At the ML-r2SCAN+rVV10 level, silicon indium oxide glass (Si0.56In0.44O1.78) (remark: a learned potential made the glass) shows a formation energy E_f of -2.46 eV atom⁻¹.
According to ML-DFT-r2SCAN, Ba5C24F8 in P3 has a Drude plasma frequency of 3.03 eV.
At the ML-DFT-r2SCAN level, SrGaTaO5 in C2/c shows a r2SCAN-BTE orientationally averaged lattice thermal conductivity at 300 K in the isotopically pure limit of 4.2 W/mK.
At the ML-r2SCAN with HSE06 band edges level, Mn on Li's site in LiCuO in I4/mmm (in the growth that favours it most) (remark: further charges may be stable) shows a formation energy ΔEf with the Fermi level at the center of the bandgap of 3.03 eV.
According to ML-DFT-r2SCAN, EuAg4Sb3C2O15 in P1 has an electron effective mass m* of 15.1 m_0.
According to ML-DFT-r2SCAN, Al3CdCu3PdPt in I4/mcm has an E_form of -0.44 eV atom⁻¹.
According to ML-r2SCAN with HSE06 band edges, S substituting for O in C11H18O4 in P-1 (remark: further charges may be stable) has a (0/+) charge transition level above the VBM of 0.73 eV.
At the ML-r2SCAN with HSE06's shift level, yttrium aluminum niobium oxide glass (Y0.7Al0.23Nb0.07O1.57) (remark: a learned potential made the glass; this method failed a lab check) shows a predicted Tauc gap of 4.77 eV.
At the ML-HSE06 + SOC level, AlAs0.1875P0.1875Sb0.625/In0.3125Al0.6875As0.9375Sb0.0625, strained to InP (001) (remark: this method failed a lab check) shows a conduction band offset ΔEc (positive if lower in AlAs0.1875P0.1875Sb0.625) of -0.11 eV.
According to ML-r2SCAN+rVV10, the Re(10-10)/PtTe2 monolayer contact has an unrelaxed work of separation W_sep of 2.49 J m⁻².
At the ML-r2SCAN+rVV10 with HSE06 band edges level, the CuZn(110)/BiOBr monolayer contact (remark: this method failed a lab check) shows a barrier height ΦBn of -0.25 eV.
According to ML-DFT-r2SCAN, La2Nb3V3Ni9Rh3Au4 in P4/mmm has a shear modulus G of 57 GPa.